{"formula": "interface of lead metagermanate with sodium antimonate (substrate: NaNbO₃(001))", "xc": "an ML model of a dielectric-dependent hybrid + spin-orbit coupling", "remark": "this method failed a lab check", "hole barrier from the first layer into the second [eV]": 1.75}
{"formula": "Au(001) on BaO(001) (rock salt structure)", "xc": "ML-r2SCAN+rVV10 with HSE06 band edges", "electron barrier [eV]": 2.30}
{"formula": "Pm-3m Ni3Ge(110) on R-3m CdCl2(0001)", "xc": "ML-r2SCAN+rVV10 with HSE06 band edges", "remark": "this method failed a lab check", "electron barrier [eV]": 0.32}
{"formula": "BiGeSe4", "sg": "P21/c", "xc": "ML-r2SCAN+rVV10", "bulk modulus [GPa]": 23.1}
{"formula": "C", "sg": "R-3m", "case": "dilute N solute on C's site", "xc": "ML-r2SCAN+rVV10", "heat of solution from its element [eV]": 0.78}
{"formula": "BL VFeSe₄", "xc": "ML-r2SCAN+rVV10", "remark": "this method failed a lab check", "work of separation [J/m²]": 0.369}
{"formula": "LiTi(CN₂)₂(001) surface", "sg": "Pbcn", "xc": "ML-DFT (r2SCAN)", "work function [eV]": 4.38}
{"formula": "TlAl4", "sg": "I4/mmm", "xc": "ML-DFT (r2SCAN)", "estimated band gap [eV]": 0.00}